Machine-learning estimates, not calculations

{"compound": "hafnon, HfSiO4", "system": "Ag_Si-V_O pair", "method": "estimated HSE06", "binding energy with the Fermi level at the conduction band's bottom [eV]": -0.8}
{"compound": "cubic Sc2O3", "system": "nearest-neighbor pair of F on the O site and C replacing an O atom", "method": "ML-predicted HSE06", "pair binding energy (C_O(-2) + F_O(+1) → C_O–F_O(-1)) [eV]": 0.89}
{"compound": "crystalline InGaZnO4, with Ga and Zn ordered in rows", "system": "Y at a Ga site beside substitutional Al on the Zn sublattice", "method": "ML-HSE06", "binding energy (positive if they attract) (Fermi level at mid-gap) [eV]": 0.07}
{"compound": "silicon", "system": "Pd_Si-Pd_Si pair", "method": "surrogate HSE06", "binding energy for E_F pinned at the conduction band's bottom [eV]": 1.04}
{"compound": "HfZrO4", "space_group": "Pc", "system": "substitutional Ta on the Hf site with the Re-on-Hf substitution as its nearest neighbour, an ordered alloy", "method": "ML-HSE06", "binding energy (positive if they attract) (Re_Hf(-3) + Ta_Hf(-3) → Re_Hf–Ta_Hf(-6)) [eV]": -0.58}
{"compound": "orthorhombic Si2N2O", "system": "mobile interstitial Zr in the 0 charge state", "method": "surrogate HSE06", "hopping barrier for long-range diffusion [eV]": 0.89}
{"compound": "diamond (C)", "system": "substitutional Au on the C site in the first coordination shell of Si occupying one C site", "method": "surrogate HSE06", "remark": "shallow levels aren't counted", "-1/-2 thermodynamic level (from VBM) [eV]": 4.91}
{"compound": "α-quartz SiO2", "system": "Sc_Si-Zr_Si pair", "method": "ML-predicted HSE06", "binding energy (attraction positive) for Sc_Si(+1) + Zr_Si(0) → Sc_Si–Zr_Si(+1) [eV]": 0.67}
{"compound": "zinc-blende AlAs", "system": "first-neighbour pair formed by Mg at a site normally held by Al and a single Hf atom replacing Al", "method": "ML-predicted HSE06", "binding energy (positive if they attract) (Hf_Al(+1) + Mg_Al(-1) → Hf_Al–Mg_Al(0)) [eV]": 0.39}
{"compound": "bixbyite In2O3", "system": "nearest-neighbor pair of a Mn interstitial and a Ge_In substitution", "method": "estimated HSE06", "association energy for Ge_In(+1) + Mn_i(0) → Ge_In–Mn_i(+1) [eV]": 0.29}
{"compound": "c-BN", "system": "Ti at a site normally held by B directly beside Be at a site normally held by B", "method": "ML-predicted HSE06", "binding energy when E_F lies at the conduction band's bottom [eV]": -0.46}
{"compound": "4H-SiC", "space_group": "P63mc", "system": "nearest-neighbor pair of a fluorine interstitial and indium replacing a silicon atom", "method": "surrogate HSE06", "defect-pair binding energy for In_Si(-1) + F_i(+1) → In_Si–F_i(0) [eV]": 0.71}